Q: What does ML-r2SCAN give for KSn2Te3 (space group Pmna)?
A: The modulus of rigidity (G) is 8.5 GPa.

Task: estimate the ML-r2SCAN+rVV10 result for YHf2VAsP4 (space group Immm).
Answer: modulus of rigidity (G) 78 GPa

Q: What does ML-r2SCAN give for LiTlZn14S16 (space group P3m1)?
A: The modulus of rigidity (G) is 31.0 GPa.

Q: What does ML-r2SCAN+rVV10 give for ScNi2Zn (space group Fm-3m)?
A: The modulus of rigidity (G) is 39.4 GPa.

Task: estimate the ML-r2SCAN+rVV10 result for Lu2GaGeTe4 (space group Immm).
Answer: modulus of rigidity (G) 29.6 GPa

Q: What does ML-r2SCAN+rVV10 give for Cd3Al2Se6 (space group R3)?
A: The modulus of rigidity (G) is 16.4 GPa.

Task: estimate the ML-r2SCAN+rVV10 result for CuPt2SbTe4 (space group I-42m).
Answer: modulus of rigidity (G) 21.6 GPa

Task: estimate the ML-r2SCAN result for SrIrSi3 (space group I4mm).
Answer: modulus of rigidity (G) 57 GPa